Approximate values: calculated results with some random noise added.

If you need the bulk-to-site segregation energy for P for Si in the film (site 1, with 6 Ti and 2 Si as neighbours) at a contact of amorphous Ti0.50Si0.50 on Si, sample 11, approximate HSE06+SOC gives -0.81 eV.
Using approximate r2SCAN+rVV10 with HSE06 band edges, we find that the valence-band edge of HfO2 above that of LiCl for tetragonal HfO2(001) on a cubic LiCl(100) substrate is about -0.4 eV.
The approximate DFT-r2SCAN functional places the binding energy Eb (positive if bound) for Mg_Si (q = -2) + V_N (q = 0) -> (Mg_Si-V_N) (q = -2) for Mg on Si's site next to a vacancy of N in β-Si3N4 (P63/m) at 1.58 eV.
Note on thallium occupying Ge or Si lattice sites at the interface of Si0.5Ge0.5 on (001)-oriented silicon (1.69×10¹⁴ per cm²) (remark: the alloy is an ordered stand-in): E(Si site, 2nd Si0.5Ge0.5 atomic layer) − E(main interface site) with approximate DFT-HSE06 is about -0.06 eV.
In approximate DFT-HSE06, the binding energy Eb (positive if bound) for neutral defects associated with the F_O–H_i pair in monoclinic zirconia (P21/c) is about 2.40 eV.
In the approximate DFT-r2SCAN description of Y vacancy in cubic Y2O3 (Ia-3) (remark: the host may rearrange around v_Y(+1)), the (1+/0) charge transition level above the VBM is about 0.28 eV.
What does approximate HSE06+SOC give for the conduction-band edge of GaAs above that of In0.25Al0.75As0.3125P0.6875 of the junction between In0.25Al0.75As0.3125P0.6875 and GaAs on a (001) GaAs substrate? 0.03 eV.
Applied to the P_Si–V_Si pair in zircon-type hafnium silicate (remark: P_Si–v_Si(-3) may not be converged; P_Si–v_Si(-5) has rearranged away from the named sites; P_Si–v_Si(-5) may not be converged; P_Si–v_Si can rearrange into a lower defect), approximate PBE0 gives the (3−/5−) charge transition level above the VBM as about 6.7 eV.
Q: What is the approximate DFT-r2SCAN solute segregation energy at the strongest trapping site for nickel containing dissolved copper at 600 kelvin? A: about -0.10 eV.
The predicted (4+/2+) charge transition level below the CBM for C on N's site next to Mg on Ga's site in wurtzite GaN (P63mc), using approximate DFT-HSE06, is about 2.68 eV.
When the fluorine interstitial at the interface between Al0.25Ga0.75As and the GaAs(001) substrate (1.56×10¹⁴ per cm²) is treated with approximate DFT-HSE06, the E_seg (relative to bulk GaAs) is about -0.6 eV.
